compound	symmetry	functional	energy at which direct absorption first reaches 1 per micrometre [eV]
Ag3Nb2NaCs2Po8	I-42m	ML-r²SCAN shifted to the HSE06 gap + SOC	1.22
Ta2SrCs2O7	I4/mmm	ML-r²SCAN shifted to the HSE06 gap	4.68
CoPr2BaS5	I4/mcm	ML-r²SCAN shifted to the HSE06 gap	2.28
Al2PbI2Br6	C2/m	ML-r²SCAN+rVV10 shifted to the HSE06 gap	4.10
W7ULu15SbO48	P1	ML-r²SCAN shifted to the HSE06 gap	2.45
Y2MnF8	P21/c	ML-r²SCAN shifted to the HSE06 gap	7.48
Fe4O7	P-1	ML-r²SCAN shifted to the HSE06 gap	1.57
YSeF (yttrium fluoroselenide)	Pnma	ML-r²SCAN shifted to the HSE06 gap	3.91
Bi2Pb5S8	P-31m	ML-r²SCAN+rVV10 shifted to the HSE06 gap	1.40
BiLa2H3	C2/m	ML-r²SCAN shifted to the HSE06 gap + SOC	0.96
GdHBr2	P63/mmc	ML-r²SCAN+rVV10 shifted to the HSE06 gap	4.84
CeYRb2Te4	P-62m	ML-r²SCAN+rVV10 shifted to the HSE06 gap	3.17
InLa3O6	C2	ML-r²SCAN shifted to the HSE06 gap	4.64
Si10H11MgO3	P21/m	ML-r²SCAN+rVV10 shifted to the HSE06 gap	2.47
CoAl3Ti6La2O17	Pna21	ML-r²SCAN+U shifted to the HSE06 gap	1.80
OsAlLi4O6	C2	ML-r²SCAN shifted to the HSE06 gap	2.91